Machine-learning estimates, not calculations

Fm-3m Ir(111) on R-3m Sr2NBr(0001) by surrogate r²SCAN+rVV10 (remark: this method failed a lab check: work of separation) -> work of separation 0.42 J/m²
film of CuAl2(101) on Zr3GeO8(103) by surrogate r²SCAN+rVV10 (remark: this method failed a lab check: work of separation) -> work of separation 2.37 J/m²
film of CuAlS2(101) on CaO(100) by surrogate r²SCAN+rVV10 -> work of separation 0.79 J/m²
NiAl(110) on MoO2(−101) (tugarinovite structure) by surrogate r²SCAN+rVV10 (remark: this method has passed no lab check, and failed one on pairs that react) -> work of separation 1.79 J/m²
film of Ti5Se4(110) on InTaO4(010) by surrogate r²SCAN+rVV10 (remark: this method failed a lab check: work of separation) -> work of separation 1.26 J/m²
film of La4Ti3O12(0001) on MoSe2(0001) by surrogate r²SCAN+rVV10 -> work of separation 0.46 J/m²
film of VTc(110) on tetragonal PbTiO3(100) by surrogate r²SCAN+rVV10 (remark: this method failed a lab check: work of separation) -> work of separation 2.37 J/m²
film of Zr5Al3C(10-10) on YPd3(100) by surrogate r²SCAN+rVV10 -> work of separation 4.29 J/m²
Pnma Ni2Si(100) on P6/mmm YbSi2(10-11) by surrogate r²SCAN+rVV10 -> work of separation 3.01 J/m²
film of PdCoO2(01-12) on PdSe2(001) by surrogate r²SCAN+rVV10 (remark: this method failed a lab check: work of separation) -> work of separation 0.87 J/m²
Pm-3m LaMg(110) on Im-3m Nb(100) by surrogate r²SCAN+rVV10 -> work of separation 2.69 J/m²
film of HoHg(110) on NdAlO3(10-14) by surrogate r²SCAN+rVV10 (remark: this method failed a lab check: work of separation) -> work of separation 1.98 J/m²